# Estimates from a network trained on simulations for materials that may not exist (not calculations)

K5Tl5Se6S4 (P-1) | ML-DFT (r2SCAN) | formation energy: -0.76 eV per atom
Sr₂Si(100) [Pnma] grown on B₆O(101̄1) [R3̄m] | ML-r2SCAN+rVV10 (remark: this method failed a lab check) | work of separation: 2.34 J/m²
La₀.₅Y₀.₅Al₀.₅In₀.₅O₃–NaₓAg₁₋ₓTaO₃ (x = 0.5) heterointerface, (001) orientation, at the in-plane lattice constant of K₀.₅Na₀.₅NbO₃ | an ML model of a dielectric-dependent hybrid+SOC (remark: this method failed a lab check) | electron barrier from the first layer into the second: -2.22 eV
Ag3 Nb1 O2 Se2 (Cmm2, no. 35), niobium vacancy defect | ML-DD-RSH-CAM (remark: further charges may be stable) | transition level above valence band (+1/0): 0.74 eV
Ag(110)–1L InSe interface | ML-r2SCAN+rVV10 with HSE06 band edges (remark: this method failed a lab check) | electron barrier: 0.10 eV
(Tc,Ga)Ox-inserted amorphous SiO₂/HfO₂ (inserted cations: 75% Tc, 25% Ga) | ML-DFT (r2SCAN) (remark: a learned potential made the glass; this method failed a lab check; the HfO2 is largely crystalline) | threshold shift: -0.117 V
Sc2 Ti1(0 0 1) (C2/m, no. 12) | ML-DFT-PBEsol | surface energy: 1.39 J/m²
F2 Mg1 O2 Sn1 (Pmmm, no. 47) | ML-DFT (r2SCAN) | hole mass: 1.93 m_e